Output of a DFT surrogate for known or invented materials (not simulated directly).

| Formula | Space group | Method | Energy of cohesion [eV/atom] |
|---|---|---|---|
| MgAg2SiSe4 | I-42m, tetragonal | ML-r²SCAN | 3.38 |